Estimates for ideal, clean interfaces

compound; theory; remark; result
Cmcm HfGe2(010) on Pm-3m HoTl(111); ML-predicted r2SCAN+rVV10; -; work of separation per unit area 2.32 J m⁻²
Pm-3m NbRh3(100) on I4/mmm Ba4Sb2O(001); ML-predicted r2SCAN+rVV10; this method failed a lab check: work of separation; work of separation per unit area 1.87 J m⁻²
Fm-3m TbAs(100) on Pa-3 PdAs2(100); ML-predicted r2SCAN+rVV10; -; work of separation per unit area 1.34 J m⁻²
body-centered cubic Na(110)/cubic TiN(100); ML-predicted r2SCAN+rVV10; -; work of separation per unit area 0.5 J m⁻²
R-3m SrSn2As2(0001) on C2/c YNbO4(010); ML-predicted r2SCAN+rVV10; this method failed a lab check: work of separation; work of separation per unit area 0.34 J m⁻²
rhombohedral Y2C(0001)/SiC(111)B [F-43m]; ML-predicted r2SCAN+rVV10; this method failed a lab check: work of separation; work of separation per unit area 4.19 J m⁻²
I4/mmm Hf3Te2(001) on Pmmn Ag3Sn(100); ML-predicted r2SCAN+rVV10; -; work of separation per unit area 0.57 J m⁻²
Ir(001) on a PdSi(011) substrate; ML-predicted r2SCAN+rVV10; this method has passed no lab check, and failed one on pairs that react; interface separation energy 4.43 J m⁻²